Estimated by a model fitted to DFT

| compound | theory | remark | result |
|---|---|---|---|
| W(110)/TiSi2(010) (C54 structure) | ML-estimated r2SCAN+rVV10 | this method has passed no lab check, and failed one on pairs that react | interface separation energy 4.41 J/m^2 |
| Fm-3m Ir(100) on P63/mmc Os(0001) | ML-estimated r2SCAN+rVV10 | - | work of separation per unit area 6.1 J/m^2 |
| IrO2(100) [P42/mnm] deposited on FePt(001) [P4/mmm] | ML-estimated r2SCAN+rVV10 | - | work of separation per unit area 3.77 J/m^2 |
| PtGe(011) [Pnma] deposited on TiRu(100) [Pm-3m] | ML-estimated r2SCAN+rVV10 | - | work of separation per unit area 3.65 J/m^2 |
| Cr(110)/Ta2O5(110) (B-type pentoxide structure) | ML-estimated r2SCAN+rVV10 | this method failed a lab check: a work of adhesion's change between two substrates | interface separation energy 1.61 J/m^2 |
| ZrRu(110) [Pm-3m] deposited on CaZrO3(001) [Pnma] | ML-estimated r2SCAN+rVV10 | this method failed a lab check: work of separation | work of separation per unit area 2.33 J/m^2 |
| Ta3B2(110) [P4/mbm] deposited on RbErO2(0001) [R-3m] | ML-estimated r2SCAN+rVV10 | this method failed a lab check: work of separation | work of separation per unit area 0.53 J/m^2 |
| Ni2Si(100) [Pnma] deposited on Mo3Si(110) [Pm-3n] | ML-estimated r2SCAN+rVV10 | - | work of separation per unit area 4.81 J/m^2 |
| ZrSi2(021) [Cmcm] deposited on FeAl6(001) [Cmcm] | ML-estimated r2SCAN+rVV10 | - | work of separation per unit area 2.59 J/m^2 |
| Cu(111) on Zr-ended CaZrO3(010) (orthorhombic perovskite structure) | ML-estimated r2SCAN+rVV10 | this method failed a lab check: a work of adhesion's change between two substrates | interface separation energy 1.28 J/m^2 |
| PtTe(0001) [R-3m] deposited on W5Si3(100) [I4/mcm] | ML-estimated r2SCAN+rVV10 | - | work of separation per unit area 1.38 J/m^2 |
| P63/mmc Cr2AlC(0001) on Pm-3m Pd3Sn(111) | ML-estimated r2SCAN+rVV10 | - | work of separation per unit area 4.28 J/m^2 |
| Pnma LaScO3(001) on Cmcm AgCuS(010) | ML-estimated r2SCAN+rVV10 | - | work of separation per unit area 0.88 J/m^2 |
| PbI2(0001) [P63mc] [4H polytype] deposited on Tb2O2Te(101) [I4/mmm] | ML-estimated r2SCAN+rVV10 | - | work of separation per unit area 0.34 J/m^2 |
| Fm-3m ThN(100) on Fm-3m YSe(100) | ML-estimated r2SCAN+rVV10 | - | work of separation per unit area 1.01 J/m^2 |
| Ti5Te4(100) [I4/m] deposited on La2SiO5(10-1) [P21/c] | ML-estimated r2SCAN+rVV10 | this method failed a lab check: work of separation | work of separation per unit area 0.6 J/m^2 |